Formula	Space group	Theory	Long-wavelength refractive index
hexagonal Pb<sub>5</sub>As<sub>3</sub>O<sub>9</sub>Cl	#176	ML-r²SCAN shifted to the HSE06 gap	2.19
triclinic Cs<sub>2</sub>Mo<sub>2</sub>TeO<sub>9</sub>(NO<sub>3</sub>)<sub>2</sub>	#1	ML-r²SCAN shifted to the HSE06 gap	1.83
HfH6As2OS	P21/c	ML-r²SCAN+rVV10 shifted to the HSE06 gap	2.17
monoclinic potassium scandium tin oxide (K<sub>2</sub>Sc<sub>2</sub>SnO<sub>6</sub>)	#12	ML-r²SCAN shifted to the HSE06 gap	1.80
K2ThI2Cl4	I4/mmm, tetragonal	ML-r²SCAN+rVV10 shifted to the HSE06 gap	1.78
monoclinic rubidium yttrium neptunium selenide (Rb<sub>2</sub>YNpSe<sub>4</sub>)	#10	ML-r²SCAN shifted to the HSE06 gap + SOC	2.33
ThS2Br2	C2/m	ML-r²SCAN+rVV10 shifted to the HSE06 gap	2.09
monoclinic Li<sub>2</sub>Sc<sub>2</sub>Fe<sub>2</sub>HgBr<sub>16</sub>	#14	ML-r²SCAN shifted to the HSE06 gap + SOC	2.07
trigonal Li<sub>4</sub>TiNiSn<sub>2</sub>O<sub>8</sub>	#149	ML-r²SCAN shifted to the HSE06 gap + SOC	2.10
hexagonal YTeF	#187	ML-r²SCAN+rVV10 shifted to the HSE06 gap	2.70
rhombohedral scandium aluminum chromium sulfide (Sc<sub>2</sub>AlCrS<sub>6</sub>)	#146	ML-r²SCAN+U shifted to the HSE06 gap	2.71
C10H18F6N4Zr	P21/c	ML-r²SCAN+rVV10 shifted to the HSE06 gap	1.61
triclinic Cu<sub>2</sub>Fe<sub>3</sub>V(PO<sub>4</sub>)<sub>6</sub>	#1	ML-r²SCAN+U shifted to the HSE06 gap	1.88
monoclinic C<sub>5</sub>H<sub>9</sub>SeO<sub>2</sub>	#14	ML-r²SCAN+rVV10 shifted to the HSE06 gap	1.72
CsCd2I5	Immm	ML-r²SCAN+rVV10 shifted to the HSE06 gap	2.08
Cs3ScO3	C2/m	ML-r²SCAN+rVV10 shifted to the HSE06 gap	1.80
monoclinic Ca<sub>3</sub>Mn<sub>2</sub>Si<sub>4</sub>O<sub>14</sub>	#15	ML-r²SCAN+U shifted to the HSE06 gap	1.75
NaBiCl4	P2/m	ML-r²SCAN+rVV10 shifted to the HSE06 gap	1.91
orthorhombic CuSeO<sub>4</sub>	#63	ML-r²SCAN+U shifted to the HSE06 gap	1.86
trigonal sodium thallium ruthenium chloride (NaTlRuCl<sub>6</sub>)	#149	ML-r²SCAN+rVV10 shifted to the HSE06 gap	2.17
monoclinic Sr<sub>2</sub>AgSbO<sub>6</sub>	#14	ML-r²SCAN shifted to the HSE06 gap	2.27
monoclinic Fe<sub>3</sub>OF<sub>5</sub>	#7	ML-r²SCAN shifted to the HSE06 gap	1.75
C2H2F3NSe	P21/m	ML-r²SCAN+rVV10 shifted to the HSE06 gap	1.71
ScWO3	P21/c	ML-r²SCAN+U shifted to the HSE06 gap	2.48
monoclinic Ca<sub>2</sub>InSiAs	#11	ML-r²SCAN shifted to the HSE06 gap	3.71
Hg2(CN2)Cl2	P21/c	ML-r²SCAN shifted to the HSE06 gap	2.04
triclinic C<sub>16</sub>H<sub>12</sub>Cl<sub>2</sub>O<sub>2</sub>S	#2	ML-r²SCAN+rVV10 shifted to the HSE06 gap	1.83
monoclinic rubidium lithium plutonium sulfide (Rb<sub>2</sub>Li<sub>2</sub>PuS<sub>4</sub>)	#13	ML-r²SCAN+rVV10 shifted to the HSE06 gap	2.18
Ca4AcO(BO3)3	Cm	ML-r²SCAN shifted to the HSE06 gap	1.71
rhombohedral LiPaSb<sub>2</sub>Te<sub>6</sub>	#146	ML-r²SCAN+rVV10 shifted to the HSE06 gap	3.76
monoclinic K<sub>15</sub>Li<sub>5</sub>Te<sub>4</sub>S<sub>6</sub>	#12	ML-r²SCAN+rVV10 shifted to the HSE06 gap	1.92
monoclinic K<sub>3</sub>Tb<sub>4</sub>GaTe<sub>3</sub>Se<sub>6</sub>	#8	ML-r²SCAN+rVV10 shifted to the HSE06 gap	2.46